Estimates for ideal, clean interfaces

According to ML-estimated r²SCAN+rVV10, the Ce(001)–Na2O(110) (antifluorite type) interface (remark: this method failed a lab check: a work of adhesion's change between two substrates) has a work of separation of 1.55 J/m².
At the ML-estimated r²SCAN+rVV10 level, Fm-3m YB12(111) on R-3c Al2O3(01-12) (remark: this method failed a lab check: work of separation) shows a work of separation of 1.51 J/m².